ML estimates for real and hypothetical materials (not simulated directly).

Crystal & Functional & n-type barrier height [eV] \\
\hline
M′-fergusonite-structured YTaO$_{4}$ ($\bar{1}$11)/Zn (0001) interface & ML-r2SCAN+rVV10 with HSE06 band edges & 1.46 \\
Sn(100) on WO3(001) (monoclinic tungsten trioxide structure) & ML-r2SCAN+rVV10 with HSE06 band edges & 0.21 \\